Predictions of a model fitted to DFT for materials that may not exist (not simulated directly):

According to ML-DFT-r2SCAN, the In₃FeLu₂(01-11) surface in P-3m1, No. 164 has a surface energy σ of 1.05 J/m^2.
According to ML-r2SCAN+rVV10, the CuSrLiGeSe₄(102) surface in I-4, No. 82 has a surface energy σ of 0.55 J/m^2.
At the ML-DFT-r2SCAN level, the Pt₆NiW(100) surface in I4/mmm, No. 139 shows a surface energy σ of 2.16 J/m^2.
At the ML-DFT-r2SCAN level, the GaF₂(010) surface in C2/c, No. 15 shows a surface energy σ of 0.24 J/m^2.
At the ML-DFT-r2SCAN level, the (011) surface of La3Al2 in Immm shows a surface energy σ of 0.91 J/m^2.
At the ML-DFT-r2SCAN level, the PdMg₂(332) surface in I4/mcm, No. 140 shows a surface energy σ of 1.10 J/m^2.
According to ML-r2SCAN+rVV10, the (100) surface of Ca2GeTe4 in I-42m has a surface energy σ of 0.30 J/m^2.
At the ML-DFT-r2SCAN level, the (110) surface of ScIr2Zn in P4/mmm shows a surface energy σ of 2.07 J/m^2.
According to ML-DFT-r2SCAN, the MoPbO₄(001) surface in I4₁/a, No. 88 has a surface energy σ of 0.32 J/m^2.
At the ML-DFT-r2SCAN level, the MgSrOTe(10-11) surface in P6₃mc, No. 186 shows a surface energy σ of 0.61 J/m^2.
According to ML-r2SCAN+rVV10, the ZrMgAc₂Te₆(100) surface in P2₁/c, No. 14 has a surface energy σ of 0.58 J/m^2.
At the ML-DFT-r2SCAN level, the HgCaBa₄Si₈B₄O₂₈(111) surface in Fmm2, No. 42 shows a surface energy σ of 1.07 J/m^2.
At the ML-DFT-r2SCAN level, the (11-1) surface of CsHf4Sc3MnAgTe5 in P1 shows a surface energy σ of 0.56 J/m^2.
According to ML-DFT-PBEsol, the (0001) surface of Ta36AlPd17C18 in P-6m2 has a surface energy σ of 1.95 J/m^2.
At the ML-DFT-r2SCAN level, the (113) surface of Ni5Pt2 in P4/mmm shows a surface energy σ of 1.95 J/m^2.
According to ML-DFT-r2SCAN, the Sn₈Mg₄Ba(105) surface in I4/mmm, No. 139 has a surface energy σ of 0.43 J/m^2.
According to ML-DFT-r2SCAN, the AlAg₃P₂(10-13) surface in P6₃/mmc, No. 194 has a surface energy σ of 0.50 J/m^2.
At the ML-DFT-PBEsol level, the Hf₅Sb₁₄Os₇O₅₁(151) surface in Cmmm, No. 65 shows a surface energy σ of 0.94 J/m^2.
At the ML-DFT-r2SCAN level, the (110) surface of BaNi5Ge2 in Immm shows a surface energy σ of 1.06 J/m^2.
At the ML-DFT-r2SCAN level, the Mg₈Si₇Sn₈CO₄₀(10-1) surface in Cm, No. 8 shows a surface energy σ of 1.19 J/m^2.
At the ML-DFT-r2SCAN level, the (100) surface of BaMg4Ag2 in P42/mnm shows a surface energy σ of 0.74 J/m^2.
At the ML-DFT-r2SCAN level, the Tl₂Hf₃(103) surface in P4₂/mnm, No. 136 shows a surface energy σ of 1.36 J/m^2.
At the ML-r2SCAN+rVV10 level, the TaAg₂NaTeS₃(101) surface in Pmn2₁, No. 31 shows a surface energy σ of 0.29 J/m^2.
At the ML-DFT-r2SCAN level, the (001) surface of Lu4Sc2O9 in C2/m shows a surface energy σ of 1.21 J/m^2.